Mo2CrSe4 (space group I-42m, #121) by ML-r2SCAN and r2SCAN+rVV10 -> optical polarizability 31.0 Å³ per formula unit
NbYPd5P2 (space group P4/mmm, #123) by ML-r2SCAN -> V/N 15.9 Å3/atom
CaMo2O6 (space group C2/m, #12), 300 K by ML-r2SCAN+U -> median group velocity vg of the heat carriers 3.02 km s⁻¹
LiGaGeSe4 (space group I-4, #82) by ML-r2SCAN+rVV10 shifted to the HSE06 gap -> ideal PCE at 0.5 μm absorber thickness (direct transitions only) 3.5 %
Zn3CaO4 (space group Pmn2_1, #31) by ML-r2SCAN -> maximum energy harvesting figure of merit 28.49 GPa
Au7Cd2Ga2 (space group C2/m) by ML-r2SCAN -> width of the energy range where the principal components of Re ε differ in sign 0.000 eV
Ca3Co(CN)3 (space group P6_3/m, #176) by ML-r2SCAN -> single-crystal elastic constant C11 119 GPa
Ni6Mo5Pt8W (space group C222) by ML-r2SCAN -> max. atomic moment 0.49 μB
BiSeS5 (space group P1) by ML-r2SCAN + SOC -> valence-band spin splitting 27.11 meV
Ba5SiO4Br6 (barium bromosilicate) (space group C2/c, #15) by ML-r2SCAN+rVV10 -> predicted direct band gap 5.11 eV
YbYGa2Ni2Ge4 (space group P3m1) by ML-PBEsol -> net magnetic moment μ 0.000 μB/atom
Hg2CoCr3S8 (space group R-3m) by ML-r2SCAN -> frequency of the highest phonon mode 386 1/cm